A fitted model's guesses (not simulated directly)

rhombohedral Ir2PdS3Se in R-3m, (0001) slab by ML-r2SCAN+rVV10 → work function 5.3 eV
tetragonal cesium mercury chloride (CsHg2Cl2) in P4/mmm by ML-r2SCAN+rVV10 → predicted band gap 0.0 eV
Nb2Al4Ni6As6O27 in P-1 by ML-r2SCAN+U+rVV10 → hole mass 9 m_e
monoclinic CoMnNaRbSe3 in C2 by ML-DFT-HSE06 → predicted band gap 2.3 eV
RbMgF3 in Pm-3m, F vacancy by ML-r2SCAN with HSE06 band edges (remark: further charges may be stable) → transition level above valence band (0/-1) 8.6 eV
monoclinic lithium technetium fluoride (LiTcF5) in C2/c, vacant F site (Vac_F) by ML-r2SCAN with HSE06 band edges (remark: further charges may be stable) → transition level above valence band (0/-1) 3.7 eV
rhombohedral radium zirconium oxide (RaZrO3) in R-3c by ML-DFT-HSE06 → predicted band gap 4.7 eV
PtSn/InAlAs2 (001) interface by ML-DFT-r2SCAN → interface energy 0.8 J/m²
triclinic lithium niobate in P-1 by ML-DFT-r2SCAN → predicted band gap 4.3 eV
tetragonal lanthanum manganese iridium phosphide (La2MnIr3P4) in P-4m2 by ML-DFT-r2SCAN → formation energy -1.1 eV per atom
Ti75Si20In5 amorphous alloy by ML-DFT-r2SCAN (remark: a learned potential made the glass) → density 4.6 g/cm³
aluminum antimonide/Zn0.25Cd0.1875Mg0.5625Se interface on InP(001) by ML-HSE06 + SOC (remark: this method failed a lab check) → electron barrier from the first layer into the second -0.4 eV
tetragonal Sc-Mo-Zn compound Sc4MoZn5 in P4/mmm by ML-DFT-r2SCAN → plasma frequency 3.4 eV
orthorhombic scandium monogermanide (010)/rhombohedral sodium bifluoride (01-12) by ML-r2SCAN+rVV10 with HSE06 band edges (remark: this method failed a lab check) → electron barrier 1.1 eV
SrSnxTi1−xO3 (x = 0.75)/lanthanum scandate interface on Ba0.5Ca0.5Zr0.75Ti0.25O3(001) by an ML model of a dielectric-dependent hybrid + SOC (remark: this method failed a lab check) → hole barrier from the first layer into the second -0.4 eV
monoclinic Mg-Tl-Pd compound Mg17TlPd11 in Cm, (021) slab by an ML model of the study of adsorption in HSE06 (starting from r2SCAN+rVV10's structures) → adsorption energy of CO by HSE06 -0.8 eV
orthorhombic CoCu6O12Si in Amm2 by ML-DFT-HSE06 → predicted band gap 0.5 eV
Sr2In7FeCu3 in Cmmm, (110) surface by ML-DFT-PBEsol → surface energy 0.9 J/m²
tetragonal barium hafnium titanium oxide (Ba4Hf3TiO12) in I4mm, Ba_i migration, ion charge: 2, path: the easiest by ML-r2SCAN on a learned potential's paths → migration barrier 0.1 eV
a-B0.9Ga0.1O1.5 in contact with indium phosphide by ML-r2SCAN with hybrid band edges (remark: a learned potential made the glass; this method failed a lab check) → electron barrier 4.5 eV
Ti3Be/a-HfO2 interface by ML-DFT-r2SCAN (remark: a learned potential made the glass; this method failed a lab check) → effective work function 3.6 eV
face-centered cubic platinum (110) on a BaNiS2 (010) [Cmce] substrate by ML-r2SCAN+rVV10 (remark: this method failed a lab check) → work of separation 1.8 J/m²
hexagonal zirconium lead nitride (Zr2PbN) in P6_3/mmc, (10-11) slab by ML-DFT-PBEsol → surface energy 1.4 J/m²
monoclinic potassium copper thorium sulfide (K2Cu2ThS4) in C2/m, native S interstitial (S_i) by ML-DD-RSH-CAM (remark: further charges may be stable) → transition level above valence band (0/-1) 1.9 eV
monoclinic GaGeNSr2 in P2_1/m, substitutional P on the Ga site (P_Ga) by ML-r2SCAN with HSE06 band edges (remark: further charges may be stable) → transition level above valence band (+1/0) 0.4 eV
a-ZnO-GeO2 (molar ratio 96:4) by ML-r2SCAN+rVV10 (remark: a learned potential made the glass) → Young's modulus 86 GPa
orthorhombic tantalum cobalt boride (TaCo2B4) in Immm by ML-DFT-r2SCAN → plasma frequency 4.0 eV
triclinic As4O9Sm2 in P-1, (001) slab by ML-DFT-r2SCAN (remark: 4f levels left out) → ionization potential 6.0 eV
a-S56In27Ge13P4 by ML-DFT-r2SCAN (remark: a learned potential made the glass) → static dielectric constant 15
monoclinic CrO2Si in P2/c by ML-r2SCAN+U → plasma frequency 4.8 eV
P63/mcm Ti5Si3(10-10) on C2/c Ta6S(001) by ML-r2SCAN+rVV10 (remark: this method failed a lab check) → work of separation 4.7 J/m²
Pt3Pb2 in Pnma by ML-DFT-r2SCAN → formation energy -0.2 eV per atom